Machine-learning estimates, not calculations

When bcc Na(100) on top of Heusler Co₂FeSi(100) is calculated with ML-r2SCAN+rVV10, the ideal work of separation is 1.5 J m-2. We ran ML-r2SCAN+rVV10 on cubic FeNi₃(111) on top of rhombohedral Ca₂PI(0001) (remark: this method failed a lab check: work of separation) and found that its ideal work of separation is 0.5 J m-2. We ran ML-r2SCAN+rVV10 on hexagonal C(0001) on top of hexagonal ZnS(0001)B (remark: this method failed a lab check: work of separation) and found that its ideal work of separation is 0.2 J m-2. When hexagonal NbAu₂(10-10) on top of marcasite-type NiSb₂(010) is calculated with ML-r2SCAN+rVV10, the ideal work of separation is 2.8 J m-2. We ran ML-r2SCAN+rVV10 on orthorhombic CaNb₂O₄(100) on top of cubic CdSe(100) and found that its ideal work of separation is 0.9 J m-2. When Tl(0001) on TiSi₂(001) (C54 type) is calculated with ML-r2SCAN+rVV10 (remark: this method has passed no lab check, and failed one on pairs that react), the ideal work of separation is 1.3 J m-2. When B20 PdGa(100) on top of rhombohedral KErS₂(0001) is calculated with ML-r2SCAN+rVV10 (remark: this method failed a lab check: work of separation), the ideal work of separation is 0.4 J m-2. We ran ML-r2SCAN+rVV10 on C15 YRh₂(111) on top of trigonal SrMg₂Sb₂(0001) (remark: this method failed a lab check: work of separation) and found that its ideal work of separation is 2.3 J m-2. We ran ML-r2SCAN+rVV10 on Pm-3m ScPd3(110) on Fm-3m Ir(100) and found that its ideal work of separation is 4.4 J m-2. We ran ML-r2SCAN+rVV10 on orthorhombic HfSi₂(010) on top of orthorhombic PtSi(100) and found that its ideal work of separation is 3.7 J m-2. When hexagonal Yb₃Si₅(10-11) on top of hexagonal CdSe(11-20) is calculated with ML-r2SCAN+rVV10 (remark: this method failed a lab check: work of separation), the ideal work of separation is 1.2 J m-2. We ran ML-r2SCAN+rVV10 on cubic TaIr₃(111) on top of α-GaGeTe(0001) (remark: this method failed a lab check: work of separation) and found that its ideal work of separation is 1.1 J m-2. When Ibam V6Si5(110) on P63/mmc Ru(0001) is calculated with ML-r2SCAN+rVV10, the ideal work of separation is 5.1 J m-2. We ran ML-r2SCAN+rVV10 on hexagonal Nb₄AlC₃(0001) on top of monoclinic ZnSiO₃(100) (remark: this method failed a lab check: work of separation) and found that its ideal work of separation is 2.4 J m-2. When Cmc21 WP2(111) on Pm-3m TiIr3(100) is calculated with ML-r2SCAN+rVV10, the ideal work of separation is 4.1 J m-2. When hexagonal Mg(10-11) on top of tetragonal GeO₂(110) is calculated with ML-r2SCAN+rVV10 (remark: this method failed a lab check: work of separation), the ideal work of separation is 1.9 J m-2. When Pm-3m HoMg(100) on F-43m CdS(110) is calculated with ML-r2SCAN+rVV10 (remark: this method failed a lab check: work of separation), the ideal work of separation is 2.3 J m-2. We ran ML-r2SCAN+rVV10 on Pm-3m Fe4N(110) on I4/mcm AgAuF4(100) (remark: this method failed a lab check: work of separation) and found that its ideal work of separation is 3.9 J m-2. We ran ML-r2SCAN+rVV10 on Pnnm CrB4(101) on P42/n Zr3Si(100) and found that its ideal work of separation is 4 J m-2. We ran ML-r2SCAN+rVV10 on F-43m InP(110) on I-42d ZnGeAs2(101) and found that its ideal work of separation is 0.9 J m-2. When Pm-3m K3AuO(100) on I-42m Zr3GeO8(001) is calculated with ML-r2SCAN+rVV10, the ideal work of separation is 0.7 J m-2. We ran ML-r2SCAN+rVV10 on cubic Pd₃Sn(100) on top of rhombohedral NaTmS₂(10-14) (remark: this method failed a lab check: work of separation) and found that its ideal work of separation is 1.7 J m-2. When cubic TiN(100) on top of delafossite PtCoO₂(0001) is calculated with ML-r2SCAN+rVV10, the ideal work of separation is 3.9 J m-2. When hexagonal Ru(10-11) on top of cubic ZrRh₃(100) is calculated with ML-r2SCAN+rVV10, the ideal work of separation is 5.1 J m-2.